According to ML-r²SCAN+rVV10, La5Sn2BiTeS5 (No. 12) has a bulk modulus of 58 GPa.
According to ML-r²SCAN+U, NiAsO3 (P1) has a bulk modulus of 102 GPa.
According to ML-r2SCAN, FeAg24Sn7 (No. 44) has a bulk modulus of 94 GPa.
According to ML-r2SCAN, W2Pd3Pt (No. 25) has a bulk modulus of 276 GPa.
According to ML-r2SCAN, BaNb4FeSn2Sb (No. 123) has a bulk modulus of 72 GPa.
At the ML-r2SCAN level, Li2Y2MgScNb2N7 (No. 160) shows a bulk modulus of 180 GPa.
At the ML-r2SCAN level, SrCaSn4 (P-3m1) shows a bulk modulus of 39.5 GPa.
According to ML-r²SCAN+rVV10, C12H19NOZn (No. 2) has a bulk modulus of 11.6 GPa.
According to ML-r2SCAN, CaAg3Ta11O30 (No. 146) has a bulk modulus of 182 GPa.
At the ML-r2SCAN level, NiAu6Ge (No. 187) shows a bulk modulus of 142 GPa.
According to ML-r²SCAN+U+rVV10, Ti5Ce5O14 (No. 1) has a bulk modulus of 150 GPa.
According to ML-PBEsol, TaNb7Te8As4 (No. 166) has a bulk modulus of 57 GPa.